Rough figures, taken from calculations and perturbed at random

| Formula | Symmetry | Case | Theory | Remark | Result |
|---|---|---|---|---|---|
| monoclinic zirconia | - | nearest-neighbor C_{O}–Si_{Zr} pair | approximate HSE | the host may rearrange around C_O–Si_Zr(+6); C_O–Si_Zr(+6) may not be converged; C_O(+6) may not be converged | pair binding energy (C_{O} (q = +6) + Si_{Zr} (q = 0) ⇌ (C_{O}-Si_{Zr}) (q = +6), positive = bound) 2.02 eV |
| wurtzite GaN | P63mc | C on N's site next to P on N's site | approximate HSE | - | pair binding energy (C_{N} (q = 0) + P_{N} (q = +1) ⇌ (C_{N}-P_{N}) (q = +1), positive = bound) 1.12 eV |
| orthorhombic hafnium oxide (HfO₂) | No. 29 | nearest-neighbor C_{O}–V_{O} pair | approximate HSE | the host may rearrange around C_O–v_O(+8); C_O–v_O(+8) may not be converged; the host may rearrange around C_O(+6); C_O(+6) may not be converged | pair binding energy (Fermi level at the host's own trapped hole's level, positive = bound) -2.12 eV |
| diamond cubic Si | Fd-3m | C on Si's site next to interstitial Ni | approximate HSE | - | pair binding energy (Fermi level at the conduction band minimum, positive = bound) -0.07 eV |
| 4H-silicon carbide | - | nearest-neighbor As_{Si}–Cl_{C} pair | approximate HSE | As_Si–Cl_C(+4) may not be converged | pair binding energy (Fermi level at the valence band maximum, positive = bound) -1.89 eV |
| monoclinic HZO (HfZrO₄) | No. 7 | nearest-neighbor La_{Zr}–Mg_{Hf} pair, an ordered alloy | approximate HSE | the host may rearrange around La_Zr–Mg_Hf(0); the host may rearrange around Mg_Hf(0) | pair binding energy (neutral pair from neutral constituents, positive = bound) 1.24 eV |
| wurtzite AlN | P63mc | Zn on Al's site next to a vacancy of N | approximate HSE | - | pair binding energy (Zn_{Al} (q = -1) + V_{N} (q = -1) ⇌ (Zn_{Al}-V_{N}) (q = -2), positive = bound) 0.16 eV |
| β-Ga2O3 | C2/m | In on Ga's site next to interstitial O | approximate HSE | - | pair binding energy (In_{Ga} (q = 0) + Oᵢ (q = -2) ⇌ (In_{Ga}-Oᵢ) (q = -2), positive = bound) 0.42 eV |
| monoclinic IGZO (InGaZnO₄) | No. 10 | nearest-neighbor Mg_{Zn}–V_{Ga} pair, an ordered alloy | approximate HSE | the host may rearrange around Mg_Zn–v_Ga(0); the host may rearrange around v_Ga(0); v_Ga can rearrange into a lower defect | pair binding energy (neutral pair from neutral constituents, positive = bound) 0.26 eV |
| θ-Al2O3 | C2/m | Si on Al's site next to a vacancy of Al | approximate HSE | the host may rearrange around Si_Al–v_Al(+2); the host may rearrange around v_Al(+1) | pair binding energy (Si_{Al} (q = +1) + V_{Al} (q = +1) ⇌ (Si_{Al}-V_{Al}) (q = +2), positive = bound) -0.87 eV |